tetragonal Zr₂Pt₂AuSb (space group I4̄2d), Au monovacancy (V(Au))
functional: ML-HSE06 hybrid DFT
remark: further charges may be stable
(0/−1) defect level above the top of the valence band: 0.38 eV

trigonal La₂MoO₆ (space group P3̄c1), O-site C (C(O))
functional: ML-HSE06 hybrid DFT
remark: further charges may be stable
(0/−1) defect level above the top of the valence band: 2.89 eV

orthorhombic Sc₂O₃ (scandium oxide) (space group Cmc2₁), Sc monovacancy (V(Sc))
functional: ML-r2SCAN with HSE06 band edges
remark: further charges may be stable
(0/−1) defect level above the top of the valence band: 1.21 eV

monoclinic PdTeO₄ (space group C2/c), O-site N (N(O))
functional: ML-HSE06 hybrid DFT
remark: further charges may be stable
(0/−1) defect level above the top of the valence band: 2.14 eV

orthorhombic NaP (sodium monophosphide) (space group P2₁2₁2₁), P-site C (C(P))
functional: ML-DD-RSH-CAM
remark: further charges may be stable
(0/−1) defect level above the top of the valence band: 1.04 eV

tetragonal K₂In₂Pd₂Se₃S₃ (space group I4₁/a), K monovacancy (V(K))
functional: ML-HSE06 hybrid DFT
remark: further charges may be stable
(0/−1) defect level above the top of the valence band: 0.26 eV

rhombohedral ZnAlPS (space group R3m), Zn-site Ni (Ni(Zn))
functional: ML-r2SCAN+rVV10 with HSE06 band edges
remark: further charges may be stable
(0/−1) defect level above the top of the valence band: 1.77 eV

orthorhombic MgSeO₄ (magnesium selenate) (space group Pnma), H interstitial (Hᵢ)
functional: ML-r2SCAN with HSE06 band edges
remark: further charges may be stable
(0/−1) defect level above the top of the valence band: 3.46 eV

monoclinic Ag₂CdSiSe₂S₂ (space group C2), S-site N (N(S))
functional: ML-r2SCAN with HSE06 band edges
remark: further charges may be stable
(0/−1) defect level above the top of the valence band: 0.49 eV

K2SnF6 (space group P-3m1), K vacancy
functional: ML-r2SCAN with HSE06 band edges
remark: further charges may be stable
(0/−1) defect level above the top of the valence band: 2.25 eV

orthorhombic dicalcium germanide, Ca-site Li (Li(Ca))
functional: ML-HSE06 hybrid DFT
remark: further charges may be stable
(0/−1) defect level above the top of the valence band: 0.00 eV

tetragonal CaAu₂O₄ (space group I4₁/a), O-site F (F(O))
functional: ML-HSE06 hybrid DFT
remark: further charges may be stable
(0/−1) defect level above the top of the valence band: 2.73 eV